These calculated values have been blurred a little, so none is exact.

Question: For a pair made of a substitutional Bi impurity and a substitutional P impurity in diamond cubic silicon (No. 227), what is the pair binding energy (> 0 is attractive) for Bi(Si)[+] + P(Si)[+] → (Bi(Si)-P(Si))[2+] in approximate r²SCAN? Answer: about -0.41 eV.
Here the pair binding energy (> 0 is attractive) for EF at the VBM for C on O's site next to P on Si's site in α-quartz SiO2 (P3221) (remark: the host may rearrange around C_O–P_Si(+3); C_O–P_Si(+3) may not be converged) is given by approximate HSE as about -1.20 eV.
Note on a pair made of a C substitutional on O and a C substitutional on O in alpha-alumina (No. 167) (remark: a level of C_O–C_O may be missing): pair binding energy (> 0 is attractive) for C(O)[−] + C(O)[−] → (C(O)-C(O))[2−] with approximate r²SCAN is about 0.93 eV.
The value we adopt for the approximate r²SCAN pair binding energy (> 0 is attractive) for V(Si)[3−] + Li(i)[+] → (V(Si)-Li(i))[2−] of a pair made of a Si vacancy and the Li interstitial in low quartz (silica) (remark: v_Si(-3) may not be converged) is 5.06 eV.
The predicted pair binding energy (> 0 is attractive) for C(O)[0] + Zn(Ga)[−] → (C(O)-Zn(Ga))[−] for a pair made of a C substitutional on O and a Zn substitutional on Ga in beta-gallium oxide (No. 12), using approximate HSE, is about -1.0 eV.
What does approximate HSE give for the pair binding energy (> 0 is attractive) for Ga(Hf)[−] + W(Hf)[−] → (Ga(Hf)-W(Hf))[2−] of a pair made of a Ga substitutional on Hf and a W substitutional on Hf in HZO (HfZrO4) (No. 7, ordered arrangement of the alloy atoms) (remark: a level of Ga_Hf–W_Hf may be missing)? 0.06 eV.
The short answer is that the approximate PBE0 pair binding energy (> 0 is attractive) for F(O)[+] + N(O)[+] → (F(O)-N(O))[2+] for a pair made of a F substitutional on O and a N substitutional on O in bixbyite scandium oxide is about -0.14 eV.
[approximate HSE] The pair binding energy (> 0 is attractive) for N(O)[3+] + V(Al)[2+] → (N(O)-V(Al))[5+] for a pair made of a N substitutional on O and an Al vacancy in rhombohedral lanthanum aluminate (No. 167) (remark: N_O–v_Al(+5) may not be converged; the host may rearrange around v_Al(+2); a lower state of v_Al(+2) may be missing) is about 7.03 eV.
Entry for F on O's site next to interstitial O in HfZrO4 (Pc, an ordered alloy) (remark: the host may rearrange around F_O–O_i(-3)): approximate PBE0 pair binding energy (> 0 is attractive) for F(O)[−] + O(i)[2−] → (F(O)-O(i))[3−] = 0.8 eV.
The approximate PBE0 functional places the pair binding energy (> 0 is attractive) for Ga(Al)[0] + N(O)[4+] → (Ga(Al)-N(O))[4+] for a pair made of a Ga substitutional on Al and a N substitutional on O in corundum (alumina) (remark: Ga_Al–N_O(+4) may not be converged; N_O(+4) may not be converged) at about 0.1 eV.
Question: For a pair made of a Na substitutional on Mg and a Mg vacancy in rock salt magnesium oxide, what is the pair binding energy (> 0 is attractive) for Na(Mg)[−] + V(Mg)[2−] → (Na(Mg)-V(Mg))[3−] in approximate HSE? Answer: -0.98 eV.
